Estimated by a model fitted to DFT

Compound & Symmetry & System & Theory & Remark & Transition level below conduction band (+1/0) [eV] \\
\hline
monoclinic HfO2 & P21/c & Na on Hf's site next to Zr on Hf's site & surrogate HSE & shallow levels aren't counted & 5.06 \\